Learned estimates of DFT results for materials that may not exist (not calculations)

ML-r²SCAN+U predicts that cubic Ba$_2$CrTaO$_6$ (space group Fm$\bar{3}$m) has a bulk over shear modulus of 1.56. ML-DFT (r2SCAN) gives tetragonal FePt$_9$Ag$_2$ (space group P4/mmm) a bulk over shear modulus of 3.20. ML-DFT (r2SCAN) predicts that hexagonal Pt$_2$ZrIn (space group P6$_3$/mmc) has a bulk over shear modulus of 3.24. ML-DFT (r2SCAN) predicts that hexagonal TiNbIn$_4$ (space group P6/mmm) has a bulk over shear modulus of 2.11.